formula	space group	method	result
tetragonal Au2Pd4NbAl3	P-4m2	ML-r²SCAN	bulk resistivity × electron mean free path 15 ×10⁻¹⁶ Ω m²
monoclinic Sr2GeSbAs	P2_1/m	ML-r²SCAN+rVV10	reflectivity at the bottom of the spectral dip 33 %